Estimated by a model fitted to DFT

## Pnma HfSi(210) on Fd-3m HfMo2(100)
surrogate r2SCAN+rVV10 results
interface separation energy: 4.61 J/m^2

## Pbcn W2C(101) grown on Fm-3m ZrO2(111)
surrogate r2SCAN+rVV10 results
remark: this method failed a lab check: work of separation
interface separation energy: 1.98 J/m^2

## P21/m V2O5(001) grown on P-4m2 CdZnTe2(112) [zincblende (110)]
surrogate r2SCAN+rVV10 results
interface separation energy: 0.47 J/m^2

## P-31c Ti3O(0001) grown on Pm-3m HoHg(111)
surrogate r2SCAN+rVV10 results
interface separation energy: 3.15 J/m^2

## Fd-3m LiZn(111) grown on Im-3m V(110)
surrogate r2SCAN+rVV10 results
interface separation energy: 2.56 J/m^2

## Fm-3m Ni(111) grown on Pm-3m YB6(111)
surrogate r2SCAN+rVV10 results
interface separation energy: 3.13 J/m^2

## I4/mmm K2UO4(001) grown on I-43m Li3NbO4(100)
surrogate r2SCAN+rVV10 results
interface separation energy: 0.56 J/m^2

## Fm-3m BaO(100) on R-3m CuGaO2(01-12)
surrogate r2SCAN+rVV10 results
interface separation energy: 0.61 J/m^2